Surrogate-model predictions for possibly hypothetical materials (not simulated directly)

## monoclinic Na(SnF<sub>4</sub>)F [C2/c]
ML-DFT (r2SCAN) results
electron effective mass m*: 0.73 m_e

## C7H6O4N3S2Cl [P1]
ML-r²SCAN+rVV10 results
electron effective mass m*: 6.9 m_e

## trigonal Mn<sub>2</sub>PdO<sub>6</sub> [P-31m]
ML-r²SCAN+U results
electron effective mass m*: 1.46 m_e

## EuSnCl4 [I41/a]
ML-r²SCAN+rVV10 results
electron effective mass m*: 0.69 m_e

## monoclinic Cl2 S2 U1 [C2/m]
ML-r²SCAN+rVV10 results
electron effective mass m*: 17.4 m_e

## NaPb2BiSe4 [P2/m]
ML-r²SCAN+rVV10 results
electron effective mass m*: 0.167 m_e

## SrAcAgS3 [Pnma]
ML-r²SCAN+rVV10 results
electron effective mass m*: 0.75 m_e

## cubic H<sub>30</sub>C<sub>20</sub>N<sub>5</sub>ClO<sub>5</sub> [P2<sub>1</sub>3]
ML-r²SCAN+rVV10 results
electron effective mass m*: 20.3 m_e

## SrLaF5 [C2/c]
ML-DFT (r2SCAN) results
electron effective mass m*: 34 m_e

## orthorhombic NiFeAlO<sub>4</sub> [Imma]
ML-r²SCAN+U results
electron effective mass m*: 5.5 m_e

## triclinic NaMg<sub>3</sub>P<sub>2</sub>OsO<sub>11</sub> [P1]
ML-HSE06 with spin-orbit coupling where it matters, over all directions results
electron effective mass m*: 9.2 m_e

## orthorhombic Ti<sub>2</sub>Mn<sub>12</sub>CuO<sub>23</sub> [Pnna]
ML-r²SCAN+U results
electron effective mass m*: 3.3 m_e

## triclinic NaLi<sub>2</sub>CaBiO<sub>5</sub> [P-1]
ML-r²SCAN+rVV10 results
electron effective mass m*: 0.63 m_e

## orthorhombic MgPtMoO<sub>6</sub> [Pna2<sub>1</sub>]
ML-r²SCAN+U results
electron effective mass m*: 1.54 m_e

## C10H6AgNO2 [C2/c]
ML-r²SCAN+rVV10 results
electron effective mass m*: 3.9 m_e

## monoclinic RbMoSbO<sub>6</sub> [Cc]
ML-r²SCAN, without spin-orbit coupling, over all directions results
electron effective mass m*: 2.65 m_e

## monoclinic KNaMgO<sub>2</sub> [C2/c]
ML-DFT (r2SCAN) results
electron effective mass m*: 0.42 m_e

## monoclinic Li<sub>2</sub>SrI<sub>4</sub> [C2/m]
ML-r²SCAN+rVV10 results
electron effective mass m*: 0.62 m_e

## LuZr3F15 [R3m]
ML-DFT (r2SCAN) results
electron effective mass m*: 12.4 m_e

## trigonal KMgScCl<sub>6</sub> [P-31c]
ML-r²SCAN+rVV10 results
electron effective mass m*: 22.7 m_e

## triclinic Rb<sub>5</sub>VCr<sub>3</sub>Cl<sub>13</sub> [P-1]
ML-r²SCAN+U+rVV10 results
electron effective mass m*: 7.3 m_e

## Rb4Fe3F10 [I4/mmm]
ML-r²SCAN+U results
electron effective mass m*: 0.62 m_e

## orthorhombic Rb<sub>6</sub>Zr<sub>2</sub>TiO<sub>9</sub> [Cmcm]
ML-r²SCAN+rVV10 results
electron effective mass m*: 0.62 m_e

## monoclinic Tm<sub>2</sub>Ge<sub>3</sub>Te<sub>6</sub> [C2]
ML-r²SCAN+rVV10 results
electron effective mass m*: 0.44 m_e

## orthorhombic Tl<sub>2</sub>Fe<sub>3</sub>O<sub>4</sub> [Ibam]
ML-DFT (r2SCAN) results
electron effective mass m*: 0.60 m_e

## orthorhombic ScAl<sub>17</sub>In<sub>7</sub>N<sub>25</sub> [Cmc2<sub>1</sub>]
ML-HSE06 with spin-orbit coupling where it matters, over all directions results
electron effective mass m*: 0.32 m_e

## rhombohedral NaK<sub>2</sub>InBr<sub>4</sub> [R3m]
ML-r²SCAN+rVV10 results
electron effective mass m*: 0.74 m_e

## tetragonal MgNiCu<sub>2</sub>F<sub>8</sub> [I422]
ML-DFT (r2SCAN) results
electron effective mass m*: 13.9 m_e

## Na2ZnPo2 [Ibam]
ML-r²SCAN+rVV10 results
electron effective mass m*: 0.150 m_e

## monoclinic Zr<sub>2</sub>SiO<sub>6</sub> [P2<sub>1</sub>/c]
ML-DFT (r2SCAN) results
electron effective mass m*: 3.0 m_e

## monoclinic AgScAs<sub>2</sub>O<sub>7</sub> [C2]
ML-DFT (r2SCAN) results
electron effective mass m*: 0.45 m_e

## monoclinic Sr<sub>2</sub>SnTe<sub>2</sub>Se<sub>2</sub> [P2<sub>1</sub>]
ML-r²SCAN+rVV10 results
electron effective mass m*: 0.48 m_e